Machine-learning estimates, not calculations

| Compound | Symmetry | Case | Theory | Remark | Result |
|---|---|---|---|---|---|
| monoclinic HfO2 | - | Si on the O sublattice in the first coordination shell of interstitial H | estimated HSE06 | shallow levels aren't counted | (+1/-1) level measured from the valence band maximum 3.16 eV |
| 4H-SiC | - | Al at a Si site paired with In substituting for C | ML-HSE06 | - | binding energy (positive if they attract) (Fermi level at the conduction band's bottom) -0.74 eV |
| Si | Fd-3m | vacancy-mediated Cd_Si (V_Si partner) carrying total charge -1, diamond-cubic | surrogate r2SCAN | - | kinetic barrier to long-range diffusion 1.65 eV |
| corundum (Al2O3) | - | single Fe atom replacing Al paired with Br on the O sublattice at nearest-neighbour distance | ML-estimated HSE06 | - | binding energy of the complex formed via Br_O(+1) + Fe_Al(+1) → Br_O–Fe_Al(+2) 0.13 eV |